Estimates from a network trained on simulations for possibly hypothetical materials (not calculations)

ML-HSE06 run on Sr2CuRuO6 [Cm], (30-2) surface, from the bulk band edges finished: ionization potential (IP) = 6.48 eV
ML-r2SCAN+rVV10 with HSE06 band edges run on Sr(111)/Li3PO4(010) stack finished: Schottky barrier height for electrons = 2.39 eV